Approximate values: calculated results with some random noise added.

The approximate HSE06 + spin-orbit coupling result for the valence band offset ΔE$_v$ (positive if lower in In$_{0.375}$Al$_{0.625}$As) of the junction between In$_{0.5625}$Al$_{0.1875}$Ga$_{0.25}$As and In$_{0.375}$Al$_{0.625}$As on a (001) InP substrate is 0.00 eV.
If approximate HSE06 is used for O$_{i}$-C$_{Si}$ in 4H-CSi (#186) (remark: C_Si–O_i(+3) can rearrange into a lower defect; the host may rearrange around C_Si–O_i(+3); C_Si–O_i can rearrange into a lower defect), the resulting metastable (3+/2+) thermodynamic transition level below the conduction band edge is about 2.9 eV.
In the case of Cl as an interstitial at the interface of In0.5Ga0.5As on InP(001) (1.43×10¹⁴ per cm²) (remark: a nearly equal site gives another shift), the interfacial segregation energy relative to bulk In$_{0.5}$Ga$_{0.5}$As from approximate HSE06 is 0.11 eV.
The unrelaxed work of adhesion for a-Al$_2$O$_3$ with a Ta$_3$La overlayer (remark: a learned potential made the glass), according to approximate r2SCAN, is 2.49 J/m2.
